A fitted model's guesses for real and hypothetical materials:

When the (01$\bar{1}$8) face of rhombohedral AgGaSiO$_{4}$ (R3c) (from the bulk band edges) is calculated with ML-hybrid DFT (HSE06), the valence band maximum below the vacuum level is 8.18 eV.

We ran ML-hybrid DFT (HSE06) on the (001) face of monoclinic K$_{2}$CaAs$_{2}$O$_{7}$ (P2$_{1}$/c) (from the bulk band edges) and found that its valence band maximum below the vacuum level is 7.53 eV.

When the (10-17) surface of Ba3SnS4 (R3m) (from the bulk band edges) is calculated with ML-DFT (r2SCAN), the valence band maximum below the vacuum level is 3.82 eV.

When the (10$\bar{1}$1) face of rhombohedral GdSiTe$_{3}$ (R$\bar{3}$) (from the bulk band edges) is calculated with ML-hybrid DFT (HSE06), the valence band maximum below the vacuum level is 5.76 eV.

When the (111) face of triclinic hafnium dinitrate oxide (P$\bar{1}$) (from the bulk band edges) is calculated with ML-DFT (r2SCAN), the valence band maximum below the vacuum level is 8.56 eV.

When the (001) face of orthorhombic SrMgSi (Pnma) (from the bulk band edges) is calculated with ML-hybrid DFT (HSE06), the valence band maximum below the vacuum level is 2.17 eV.

We ran ML-DFT (r2SCAN) on the (110) face of pyrochlore Y$_{2}$Pt$_{2}$O$_{7}$ (from the bulk band edges) and found that its valence band maximum below the vacuum level is 5.33 eV.

When the (010) face of monoclinic C$_{6}$H$_{8}$Cl$_{3}$NO (P2$_{1}$/c) (from the bulk band edges) is calculated with ML-hybrid DFT (HSE06), the valence band maximum below the vacuum level is 6.69 eV.

We ran ML-hybrid DFT (HSE06) on the (021) surface of B2CO5 (Cmc21) (from the bulk band edges) and found that its valence band maximum below the vacuum level is 9.61 eV.

When the (111) face of monoclinic MgMo$_{2}$O$_{6}$ (C2/m) (from the bulk band edges) is calculated with ML-hybrid DFT (HSE06), the valence band maximum below the vacuum level is 6.58 eV.

We ran ML-DFT (r2SCAN) on the (111) face of triclinic V$_{2}$CuNi$_{2}$SeO$_{10}$ (P$\bar{1}$) (from the bulk band edges) and found that its valence band maximum below the vacuum level is 6.56 eV.

When the (10$\bar{1}$0) face of hexagonal Mn$_{3}$VTe$_{4}$ (P6$_{3}$/mmc) (from the bulk band edges) is calculated with ML-r²SCAN+rVV10, the valence band maximum below the vacuum level is 4.98 eV.

We ran ML-hybrid DFT (HSE06) on the (0001) face of hexagonal Y$_{2}$AgLiO$_{4}$ (P$\bar{6}$m2) (from the bulk band edges) and found that its valence band maximum below the vacuum level is 4.47 eV.

When the (100) face of orthorhombic ZrSb$_{2}$O$_{7}$ (Fddd) (from the bulk band edges) is calculated with ML-r²SCAN+rVV10, the valence band maximum below the vacuum level is 8.07 eV.

When the (001) face of monoclinic NaPrSiS$_{4}$ (P2$_{1}$) (from the bulk band edges) is calculated with ML-hybrid DFT (HSE06) (remark: 4f levels left out), the valence band maximum below the vacuum level is 5.53 eV.

We ran ML-hybrid DFT (HSE06) on a (001)-oriented surface of AsGaS₃ (Pnma) (from the bulk band edges) and found that its valence band maximum below the vacuum level is 6.30 eV.